Predictions of a model fitted to DFT (not calculations)

[ML-r2SCAN] PtGa3 (space group P-1): estimated band gap = 0.00 eV
[ML-r2SCAN] (114)-oriented ZrRh7 surface (space group I4/mmm): work function = 4.76 eV
[ML-r²SCAN with HSE06's shift] 83HfO2–14.6Al2O3–2.3La2O3 glass (mol%) (remark: a learned potential made the glass; this method failed a lab check): estimated Tauc gap = 5.61 eV
[ML-r2SCAN] K2Cu3Ge5O14 (space group P2/c): electron effective mass = 10.3 m_e
[ML-HSE06 with spin–orbit coupling] In0.875Ga0.125As/GaAs0.5P0.5 on GaAs(001) (remark: this method failed a lab check): hole barrier from the first layer into the second = 0.45 eV
[ML-r2SCAN] pentatantalum trisilicide/aluminum phosphide (001): interface energy = 1.54 J/m²
[ML-r2SCAN] Hf3Y on an amorphous zirconia substrate, interfacial oxygen 7 nm⁻² (remark: a learned potential made the glass; this method failed a lab check): effective work function = 3.51 eV
[ML-HSE06] Li3CoSiO4 (space group P4_2/n), O_i center (remark: further charges may be stable): transition level above valence band (+1/0) = 0.52 eV